Estimates, from a fitted model

For each compound: ML-estimated average volume per atom [Å³]; ML-estimated Debye temperature [K]; ML-estimated volume modulus [GPa]
In0.04Cd0.9Sb0.1S0.96 = 25, 214, 54
FeCl = 19.2, 215, 32.6
ReTaSr2O6 (C2/m) = 12.9, 408, 182
Te1.95S0.05Br = 33, 141, 18.9
La2Cu3Ir3O14 = 12.0, 373, 161
Te8H5Pr2O6Se2 (P-1) = 19.9, 200, 31.9
Zn2Rb6Se3Cl22 = 28, 169, 15.1
Sc4CoNaS6F3 = 17.7, 369, 76